Surrogate-model predictions

## Ru5Si3(100)/zinc chloride (110) junction
ML-predicted r²SCAN+rVV10 results
remark: this method failed a lab check: work of separation
work of separation: 1.1 J/m²